Estimates, from a fitted model

Each compound, then its ML-estimated hardness H [GPa]
Mg5P3O12I is 5.1
La0.6Mg0.4B6 is 29.7
Lu2Se3O9 is 3.02
Sm6Hf6Zn2Si2O27 is 10.4
Ni0.4Fe0.4Cr0.14Ti0.06 is 2.86
Mg0.25Ba0.75SiN2Yb0.02S0.03 is 13.6
Li3TbCl6 is 0.99
Cs6Zr2Co3Sb2S7 is 2.34